Machine-learning estimates for known or invented materials (not first-principles results)

Crystal; Space group; Method; Result
InZrF5; Cmce; ML-DFT-HSE06; ion-clamped dielectric constant 2.92
triclinic Lu5La11O24; P1, No. 1; ML-DFT-r2SCAN; ion-clamped dielectric constant 4.03
orthorhombic Na2GaAlS4; Amm2, No. 38; ML-DFT-r2SCAN; ion-clamped dielectric constant 3.92
orthorhombic La2Y3In5N10; Pnna, No. 52; ML-DFT-r2SCAN; electronic dielectric permittivity εel (r2SCAN meta-GGA) 7.78
monoclinic vanadium(IV) carbonate (V(CO3)2); C2/c, No. 15; ML-DFT-HSE06; ion-clamped dielectric constant 3.49
orthorhombic V2SiSe4; Pnma, No. 62; ML-r2SCAN and PBEsol+U; ion-clamped dielectric constant 9.6
tetragonal CCOC (Ca2CuO2Cl2); I4/mmm, No. 139; ML-DFT-HSE06; ion-clamped dielectric constant 3.76
monoclinic Sr2ZnPN; P21/m, No. 11; ML-DFT-HSE06; ion-clamped dielectric constant 6.74
perovskite ScRhO3; -; ML-DFT-HSE06; ion-clamped dielectric constant 6.53
trigonal barium metaniobate (BaNb2O6); P-31m, No. 162; ML-DFT-r2SCAN; electronic dielectric permittivity εel (r2SCAN meta-GGA) 4.00
monoclinic K8NaAg7Bi8Cl40; C2, No. 5; ML-DFT-r2SCAN; electronic dielectric permittivity εel (r2SCAN meta-GGA) 3.48
monoclinic KNaFeBr4; P21/c, No. 14; ML-DFT-HSE06; ion-clamped dielectric constant 2.92
monoclinic PrB2O4Cl; P2/m, No. 10; ML-PBEsol+U, on the structure from r2SCAN+rVV10; ion-clamped dielectric constant 3.36
triclinic BaSrIClF2; P-1, No. 2; ML-DFT-HSE06; ion-clamped dielectric constant 2.96
orthorhombic Rb5PdF9; Pmc21, No. 26; ML-DFT-r2SCAN; electronic dielectric permittivity εel (r2SCAN meta-GGA) 2.23
rhombohedral Zn4Be12PoSe15; R3m, No. 160; ML-r2SCAN and r2SCAN+rVV10; ion-clamped dielectric constant 6.09